Output of a DFT surrogate:

ML-r2SCAN meta-GGA predicts that orthorhombic Ga5 P3 S1 Se2 (space group Pmm2) has an energy of formation of -0.62 eV per atom.